formula  functional  remark  static relative permittivity ε$_r$
non-crystalline ZnO-ZrO$_2$-WO$_3$-In$_2$O$_3$ (17.9 mol% ZrO$_2$, 14.7 mol% WO$_3$ and 5.3 mol% In$_2$O$_3$, balance ZnO)  ML-r2SCAN  a learned potential made the glass  16.6
non-crystalline Al$_2$O$_3$-HfO$_2$-Y$_2$O$_3$-CaO (31 mol% Al$_2$O$_3$, 9.9 mol% Y$_2$O$_3$ and 7 mol% CaO, balance HfO$_2$)  ML-r2SCAN  a learned potential made the glass  14.2
non-crystalline SiO$_2$-Al$_2$O$_3$-Y$_2$O$_3$-B$_2$O$_3$ (23.1 mol% Al$_2$O$_3$, 12.6 mol% Y$_2$O$_3$ and 4.2 mol% B$_2$O$_3$, balance SiO$_2$)  ML-r2SCAN  a learned potential made the glass  7.38
non-crystalline Se$_{75}$As$_{17}$Ge$_8$  ML-r2SCAN  a learned potential made the glass  9.1
non-crystalline Ga$_{56}$Se$_{32}$W$_{12}$  ML-r2SCAN  a learned potential made the glass  17.3
non-crystalline Si$_{0.38}$C$_{0.37}$H$_{0.25}$ (ρ = 1.862 g/cm³)  ML-r2SCAN  a learned potential made the glass  6.91
non-crystalline Si$_{0.64}$Mg$_{0.2}$Li$_{0.16}$O$_{0.86}$N$_{0.46}$  ML-r2SCAN  a learned potential made the glass  7.42
non-crystalline WO$_3$-ZrO$_2$-HfO$_2$ (20 mol% ZrO$_2$ and 5 mol% HfO$_2$, balance WO$_3$)  ML-r2SCAN  a learned potential made the glass  11.7
non-crystalline Ta$_2$O$_5$-ZrO$_2$ (37.4 mol% ZrO$_2$, balance Ta$_2$O$_5$)  ML-r2SCAN  a learned potential made the glass  19.8
non-crystalline La$_2$O$_3$-doped TiO$_2$ (8.7 mol% La$_2$O$_3$)  ML-r2SCAN  a learned potential made the glass  30.8
non-crystalline Ta$_2$O$_5$-SiO$_2$ (46 mol% Ta$_2$O$_5$, balance SiO$_2$)  ML-r2SCAN  a learned potential made the glass  11.0
amorphous Si80C20 at 2.487 g/cm³  ML-r2SCAN  a learned potential made the glass  18.1
amorphous Al62Ca25Zn13 oxide  ML-r2SCAN  a learned potential made the glass  9.8
non-crystalline WO$_3$-Nb$_2$O$_5$ (25 mol% Nb$_2$O$_5$, balance WO$_3$)  ML-r2SCAN  a learned potential made the glass  14.3
non-crystalline Te$_{39}$S$_{30}$Hf$_{23}$Si$_8$  ML-r2SCAN  a learned potential made the glass  16.1
amorphous Ge9In13S41Te37  ML-r2SCAN  a learned potential made the glass  20.2
amorphous Si95Al5 oxynitride with 64% N  ML-r2SCAN  a learned potential made the glass  7.11
non-crystalline SiO$_2$-Al$_2$O$_3$-HfO$_2$ (22 mol% Al$_2$O$_3$ and 19.5 mol% HfO$_2$, balance SiO$_2$)  ML-r2SCAN  a learned potential made the glass  6.81
non-crystalline Si$_{0.72}$B$_{0.28}$O$_{1.38}$N$_{0.32}$  ML-r2SCAN  a learned potential made the glass  4.25
non-crystalline Si$_{0.34}$Sr$_{0.3}$Zr$_{0.22}$Al$_{0.14}$O$_{0.8}$N$_{0.55}$  ML-r2SCAN  a learned potential made the glass  13.0
amorphous As76Si15Zn9 oxide  ML-r2SCAN  a learned potential made the glass  7.7
non-crystalline Se$_{89}$B$_{11}$  ML-r2SCAN  a learned potential made the glass  8.0
non-crystalline La$_2$O$_3$/BaO-doped SiO$_2$ (14.9 mol% La$_2$O$_3$ and 4.6 mol% BaO)  ML-r2SCAN  a learned potential made the glass  9.0
amorphous S63Sn19Zn9Si9 oxide  ML-r2SCAN  a learned potential made the glass  7.05
amorphous Co85Nb15 oxide  ML-r2SCAN  a learned potential made the glass  15.7
non-crystalline SiO$_2$-doped B$_2$O$_3$ (24.6 mol% SiO$_2$)  ML-r2SCAN  a learned potential made the glass  3.64
non-crystalline S$_{63}$Al$_{19}$Si$_{18}$  ML-r2SCAN  a learned potential made the glass  6.23
non-crystalline Te$_{59}$Se$_{16}$Ge$_{15}$Sb$_{10}$  ML-r2SCAN  a learned potential made the glass  27.1
amorphous Co61Na23Al8Ti8 oxide  ML-r2SCAN  a learned potential made the glass  11.7
a-Ta$_{87}$B$_{13}$ (ρ = 2.267 g/cm³)  ML-r2SCAN  a learned potential made the glass  17.7
non-crystalline Si$_{57}$Te$_{39}$As$_4$  ML-r2SCAN  a learned potential made the glass  12.7
amorphous S40As9Sc51  ML-r2SCAN  a learned potential made the glass  17.9